Approximate values: calculated results with some random noise added.

Density functional theory with approximate r2SCAN+rVV10 with HSE06 band edges puts the band offset VBM(GaS) − VBM(Bi₂Se₃) for a Bi₂Se₃/GaS van der Waals heterostructure (remark: this method failed a lab check: barrier for holes) at about -0.5 eV.
Using approximate r2SCAN+rVV10 with HSE06 band edges, we find that the band offset VBM(MoSi₂N₄) − VBM(MoS₂) for a MoS₂/MoSi₂N₄ van der Waals heterostructure (remark: this method failed a lab check: barrier for holes) is about 0.36 eV.
The approximate r2SCAN+rVV10 with HSE06 band edges band offset VBM(HfS₂) − VBM(HfSSe) for a HfSSe/HfS₂ van der Waals heterostructure (remark: this method failed a lab check: barrier for holes) is -0.46 eV.
For reference, the approximate r2SCAN+rVV10 with HSE06 band edges band offset VBM(SnS) − VBM(HfNI) for a HfNI/SnS van der Waals heterostructure (remark: this method failed a lab check: barrier for holes) is 0.1 eV.
For a LaOCl/MoTe₂ van der Waals heterostructure (remark: this method failed a lab check: barrier for holes), the band offset VBM(MoTe₂) − VBM(LaOCl) expected from approximate r2SCAN+rVV10 with HSE06 band edges is about 3.15 eV.
Approximate r2SCAN+rVV10 with HSE06 band edges puts the band offset VBM(PtTeSe) − VBM(MgAl₂S₄) for a MgAl₂S₄/PtTeSe van der Waals heterostructure (remark: this method failed a lab check: barrier for holes) at 0.06 eV.
